Compound  Space group  System  Method  Ionization potential [eV]
(100)-oriented Ag2SiTe3 surface  P21/c  -  ML-r2SCAN+rVV10  4.98
Ca2AgNbO6  P21/m  (12-1) surface  ML-r2SCAN  6.43
ScLaMgCoO6  I-4  (100) surface  ML-r2SCAN  5.95
(201)-oriented Ca2CuNSe surface  P4/mmm  -  ML-r2SCAN  3.12
(100)-oriented chalcopyrite ZnSnSb2 surface  -  -  ML-r2SCAN+rVV10  4.64
(1-11)-oriented Ba2NaIn2AgSe3S3 surface  P1  -  ML-r2SCAN+rVV10  5.15
Fr2Sb4S7  P-1  (001) surface  ML-r2SCAN+rVV10  4.78
(0001)-oriented K3Ag3W2O6F6 surface  R-3  -  ML-r2SCAN+rVV10  4.78
SrThO3  Pm-3m  (110) surface  ML-r2SCAN  4.93
Sc8In4P3N17  I-4  (120) surface  ML-r2SCAN  4.26
Ag2BeSnSe4  Pc  (010) surface  ML-r2SCAN  5.83
(011)-oriented TlVGeO6 surface  Cmcm  -  ML-r2SCAN+rVV10  7.77
(02-21)-oriented Mn3W(PO4)6 surface  R3  -  ML-r2SCAN+U+rVV10  7.98
(0001)-oriented CaBi2Se4 surface  R-3m  -  ML-r2SCAN+rVV10  6.22
(110)-oriented FrGaSiW2O10 surface  P-1  -  ML-r2SCAN  6.84
KSb2I3  C2/m  (100) surface  ML-r2SCAN+rVV10  5.29